Estimates from a network trained on simulations:

With ML-DFT-PBEsol, we obtain for the (100) surface of LiCa4O4F [I4/m] a γ_surf of 0.7 J m⁻².

Calculations on Y₃Si₃PdPtAu₂ [P4̄2m] with ML-DFT (r2SCAN) yield a room-temperature resistivity of 34 μΩ-cm.

Calculations on Sn(100) on MgO(110) (rock salt structure) with ML-r²SCAN+rVV10 (remark: this method failed a lab check) yield an ideal work of separation (W_sep) of 1.0 J m⁻².

With ML-HSE06+SOC, we obtain for the junction between Al₀.₀₆₂₅In₀.₉₃₇₅P and In₀.₄₃₇₅Al₀.₁₂₅Ga₀.₄₃₇₅As on a (001) ZnSe substrate (remark: this method failed a lab check) a valence band offset ΔEv (positive if lower in In₀.₄₃₇₅Al₀.₁₂₅Ga₀.₄₃₇₅As) of -0.5 eV.